Estimates from a network trained on simulations for possibly hypothetical materials:

crystal  method  remark  density [g/cm³]
glassy (HfO$_2$)$_{0.43}$(ZrO$_2$)$_{0.27}$(SiO$_2$)$_{0.18}$(MgO)$_{0.12}$  ML-r²SCAN+rVV10  a learned potential made the glass  6.52
glassy La$_{0.95}$Ge$_{0.05}$O$_{0.54}$N$_{0.66}$  ML-r²SCAN+rVV10  a learned potential made the glass  6.05
amorphous Ta66Al20Fe14 oxide  ML-r²SCAN+rVV10  a learned potential made the glass  6.75
glassy (Al$_2$O$_3$)$_{0.338}$(ZrO$_2$)$_{0.456}$(Ga$_2$O$_3$)$_{0.132}$(TiO$_2$)$_{0.074}$  ML-r²SCAN+rVV10  a learned potential made the glass  4.37
glassy (Ta$_2$O$_5$)$_{0.46}$(GeO$_2$)$_{0.409}$(CaO)$_{0.131}$  ML-r²SCAN+rVV10  a learned potential made the glass  6.36
melt-quenched amorphous Zr$_{80}$P$_{20}$  ML-r2SCAN meta-GGA  a learned potential made the glass  6.27
amorphous Si3Se97  ML-r²SCAN+rVV10  a learned potential made the glass  4.11
glassy Si$_{21}$As$_{16}$Te$_{13}$Se$_{50}$ (at.%)  ML-r²SCAN+rVV10  a learned potential made the glass  3.89
amorphous C57Ga37Zr6 oxynitride with 23% N  ML-r²SCAN+rVV10  a learned potential made the glass  4.02
glassy La$_{0.76}$Al$_{0.24}$O$_{1.04}$N$_{0.31}$  ML-r²SCAN+rVV10  a learned potential made the glass  5.73
amorphous Ni69Zr20Ti11 oxide  ML-r²SCAN+rVV10  a learned potential made the glass  5.45
amorphous Hf50B39Ga11 oxide  ML-r²SCAN+rVV10  a learned potential made the glass  6.56